Estimates from a network trained on simulations for materials that may not exist.

Calculations on AgMgF6 (R-3) with ML-r2SCAN and HSE06 yield an electronic permittivity of 3.27.
Calculations on SrCdF4 (I4/mcm, no. 140) with ML-HSE06 yield an electronic permittivity of 2.29.